# Neural-network predictions for materials that may not exist (not simulated directly)

ML-r²SCAN+rVV10 predicts that tetragonal RbOBr (P4/nmm, No. 129) has a bandgap calculated with spin–orbit coupling (SOC) of 2.93 eV.